Predictions of a model fitted to DFT for materials that may not exist

Calculations on F$_6$Pb$_2$Pd (No. 71) with ML-r²SCAN+rVV10 yield an average volume per atom of 15.5 Å³/atom.
Calculations on Mg$_2$MnO$_6$Ta (No. 1) with ML-r²SCAN+U yield an average volume per atom of 10.5 Å³/atom.
Calculations on Cu$_2$FO$_2$Rh (No. 166) with ML-r2SCAN meta-GGA yield an average volume per atom of 12.2 Å³/atom.
With ML-r2SCAN meta-GGA, we obtain for HgInTh (No. 189) an average volume per atom of 26.3 Å³/atom.
Calculations on BiFe$_2$In$_2$ (No. 187) with ML-r²SCAN+rVV10 yield an average volume per atom of 21.2 Å³/atom.
Calculations on NSe$_4$SrV$_3$ (No. 10) with ML-r2SCAN meta-GGA yield an average volume per atom of 20.5 Å³/atom.
Calculations on CNiO$_4$Zn (No. 74) with ML-r2SCAN meta-GGA yield an average volume per atom of 9.66 Å³/atom.
With ML-r²SCAN+U, we obtain for Mg$_3$MnO$_{12}$Se$_4$ (No. 88) an average volume per atom of 13.1 Å³/atom.
Calculations on AcSbS3 (Pnma) with ML-r2SCAN meta-GGA yield an average volume per atom of 25.8 Å³/atom.
With ML-r²SCAN+rVV10, we obtain for AlHg2PCl4 (No. 60) an average volume per atom of 27.1 Å³/atom.
Calculations on Rb5Na5Ag2Sb4 (P1) with ML-r2SCAN meta-GGA yield an average volume per atom of 34.8 Å³/atom.
Calculations on Os4PbSn12 (Im-3) with ML-r2SCAN meta-GGA yield an average volume per atom of 23.6 Å³/atom.